Output of a DFT surrogate for known or invented materials (not calculations)

Within ML-DFT (r2SCAN), Gd2TmGa3B10O24 [Pmn21] (at 300 K) is found to have a lattice thermal conductivity of 3.8 W/(m K). tetragonal Mn2CdSnS4 [No. 121] (at a temperature of 300 K) was studied in ML-r²SCAN+rVV10, where its lattice thermal conductivity equals 1.79 W/(m K). Within ML-DFT (r2SCAN), triclinic TmWO4Br [No. 2] (at a temperature of 300 K) is found to have a lattice thermal conductivity of 1.53 W/(m K). Mn5Cr4O12 [P-1] (at 300 K) was studied in ML-r²SCAN+U, where its lattice thermal conductivity equals 16.1 W/(m K). Within ML-DFT (r2SCAN), Th3MgTiBe3N8 [I-42d] (at 300 K) is found to have a lattice thermal conductivity of 5.1 W/(m K). Within ML-DFT (r2SCAN), cubic SnTeS [No. 216] (at a temperature of 300 K) is found to have a lattice thermal conductivity of 2.23 W/(m K). tetragonal SrHBr [No. 129] (at a temperature of 300 K) was studied in ML-r²SCAN+rVV10, where its lattice thermal conductivity equals 3.7 W/(m K). trigonal W2Se3S [No. 156] (at a temperature of 300 K) was studied in ML-r²SCAN+rVV10, where its lattice thermal conductivity equals 50 W/(m K). Within ML-DFT (r2SCAN), tetragonal SrLaFeO4 [No. 107] (at a temperature of 300 K) is found to have a lattice thermal conductivity of 3.6 W/(m K). Within ML-DFT (r2SCAN), triclinic K4Al3PoGe3O13 [No. 1] (at a temperature of 300 K) is found to have a lattice thermal conductivity of 1.29 W/(m K). orthorhombic Sr2GaAlS5 [No. 19] (at a temperature of 300 K) was studied in ML-r²SCAN+rVV10, where its lattice thermal conductivity equals 1.32 W/(m K). Within ML-r²SCAN+U, Ga2HfSnO6 [R3] (at 300 K) is found to have a lattice thermal conductivity of 2.81 W/(m K). monoclinic LiYMgWN4 [No. 7] (at a temperature of 300 K) was studied in ML-DFT (r2SCAN), where its lattice thermal conductivity equals 12.2 W/(m K). orthorhombic MgFeGaO4 [No. 74] (at a temperature of 300 K) was studied in ML-r²SCAN+U, where its lattice thermal conductivity equals 22.9 W/(m K). orthorhombic Bi2OS2 [No. 62] (at a temperature of 300 K) was studied in ML-DFT (r2SCAN), where its lattice thermal conductivity equals 1.48 W/(m K). Within ML-DFT (r2SCAN), monoclinic Ca3OSe2 [No. 15] (at a temperature of 300 K) is found to have a lattice thermal conductivity of 2.95 W/(m K). Within ML-DFT (r2SCAN), rhombohedral CdBF3 [No. 160] (at a temperature of 300 K) is found to have a lattice thermal conductivity of 1.84 W/(m K). Within ML-DFT (r2SCAN), Ag2Ga2TeSe3 [P-6] (at 300 K) is found to have a lattice thermal conductivity of 0.64 W/(m K). triclinic RuAs3O9 [No. 2] (at a temperature of 300 K) was studied in ML-DFT (r2SCAN), where its lattice thermal conductivity equals 6.0 W/(m K). Sr4Ge4BrN5 [C2] (at 300 K) was studied in ML-DFT (r2SCAN), where its lattice thermal conductivity equals 1.45 W/(m K). Within ML-DFT (r2SCAN), rhombohedral Y6SO12 [No. 148] (at a temperature of 300 K) is found to have a lattice thermal conductivity of 5.2 W/(m K). Within ML-r²SCAN+rVV10, orthorhombic MnZn2Sb2 [No. 62] (at a temperature of 300 K) is found to have a lattice thermal conductivity of 1.15 W/(m K). trigonal Ba2SrO3 [No. 164] (at a temperature of 300 K) was studied in ML-r²SCAN+rVV10, where its lattice thermal conductivity equals 2.92 W/(m K). Within ML-DFT (r2SCAN), triclinic Ba23HgMo8O48 [No. 2] (at a temperature of 300 K) is found to have a lattice thermal conductivity of 0.99 W/(m K).